Calculated results with some random noise added

Calculations on a nearest-neighbor pair of a Cr interstitial and Au at a Si site in silicon with approximate HSE06 yield a binding energy (positive if they attract) (Au_Si(-1) + Cr_i(+1) → Au_Si–Cr_i(0)) of 1.62 eV.
With approximate HSE06, we obtain for Ba on Hf's site next to interstitial F in monoclinic HfO2 (remark: Ba_Hf–F_i can rearrange into a lower defect; the host may rearrange around Ba_Hf(0); the host may rearrange around F_i(0); F_i can rearrange into a lower defect) a pair binding energy at total charge 0 of 1.62 eV.
Calculations on substitutional Be on the Al sublattice next to Ca substituting for Al in 2H-AlN with approximate HSE06 (remark: the host may rearrange around Be_Al–Ca_Al(+1)) yield a charge-conserving binding energy for Be_Al(0) + Ca_Al(+1) → Be_Al–Ca_Al(+1) of 0.74 eV.
With approximate HSE06, we obtain for N replacing a C atom next to a P_Si substitution in 3C-SiC (space group F-43m) a binding energy (Fermi level at the conduction band's bottom) of -1.23 eV.
With approximate HSE06, we obtain for the V_O defect and the N_O substitutional defect on neighbouring sites in B1 MgO a binding energy of the complex formed via N_O(0) + v_O(+2) → N_O–v_O(+2) of 0.78 eV.
Calculations on F on N's site next to Sn on Ga's site in wurtzite GaN (space group P63mc) with approximate HSE06 yield a binding energy (positive if they attract) (F_N(0) + Sn_Ga(+1) → F_N–Sn_Ga(+1)) of 1.32 eV.
Calculations on Ge on In's site next to N on O's site in bixbyite In2O3 with approximate HSE06 yield a fixed-charge binding energy (q = +3) of 0.61 eV.
Calculations on Ga on Hf's site next to Ti on Hf's site in Hf0.5Zr0.5O2 in hafnia's polar orthorhombic form, with Hf and Zr in alternate (001) planes with approximate HSE06 yield a binding energy (positive if they attract) (Ga_Hf(0) + Ti_Hf(0) → Ga_Hf–Ti_Hf(0)) of 0.56 eV.
With approximate HSE06, we obtain for the 1NN complex of Si occupying one Ga site with Ca at a site normally held by Ga in beta-Ga2O3 (space group C2/m) a binding energy at E_F = the conduction band's bottom of 0.3 eV.
Calculations on substitutional F on the O sublattice next to N on the O site in hexagonal La2O3 with approximate HSE06 yield a binding energy of the 0 complex of 0.12 eV.
Calculations on an aluminum atom occupying a zirconium site next to carbon substituting for oxygen in monoclinic ZrO2 (space group P21/c) with approximate HSE06 yield a fixed-charge binding energy (q = -3) of -0.57 eV.
Calculations on B on Si's site next to Mg on Si's site in β-Si3N4 (space group P63/m) with approximate HSE06 yield a binding energy (attraction positive) for B_Si(-1) + Mg_Si(-2) → B_Si–Mg_Si(-3) of -1.59 eV.
Calculations on substitutional Cl on the S site directly beside C substituting for S in bulk 2H-MoS2 with approximate HSE06 yield a reaction energy gain for C_S(-1) + Cl_S(0) → C_S–Cl_S(-1) of 1 eV.
With approximate HSE06, we obtain for the O_As-Sn_Ga complex in zinc-blende GaAs (space group F-43m) an energy released by the reaction O_As(+1) + Sn_Ga(+1) → O_As–Sn_Ga(+2) of -0.06 eV.
Calculations on a Ga atom occupying a Ge site next to an In atom occupying a Ge site in diamond-cubic Ge with approximate HSE06 yield a binding energy (positive if they attract) (Ga_Ge(-1) + In_Ge(-1) + h⁺ → Ga_Ge–In_Ge(-1)) of -0.07 eV.
Calculations on C on the As site beside substitutional Be on the Al sublattice in zinc-blende AlAs with approximate HSE06 (remark: Be_Al–C_As(0) may not be converged) yield a neutral complex dissociation energy of -0.41 eV.
Calculations on the La_Al-V_Al pair in α-Al2O3 with approximate HSE06 (remark: La_Al–v_Al(0) can rearrange into a lower defect; the host may rearrange around La_Al–v_Al(0); La_Al–v_Al can rearrange into a lower defect; v_Al can rearrange into a lower defect) yield an association energy for La_Al(0) + v_Al(0) → La_Al–v_Al(0) of 2.74 eV.
Calculations on a nearest-neighbor pair of a germanium vacancy and antimony on the germanium site in argutite (GeO2) with approximate HSE06 (remark: v_Ge can rearrange into a lower defect) yield a binding energy (positive if they attract) (Sb_Ge(+1) + v_Ge(-3) → Sb_Ge–v_Ge(-2)) of 1.52 eV.
Calculations on Ag on Zn's site next to S on O's site in wurtzite ZnO with approximate HSE06 yield a binding energy of the pair in charge state -1 of -0.32 eV.